Surrogate-model predictions

{"compound": "tetragonal germanium dioxide (100)/tetragonal gold(I) iodide (001) interface", "method": "ML-r²SCAN+rVV10", "work of separation [J/m²]": 0.21}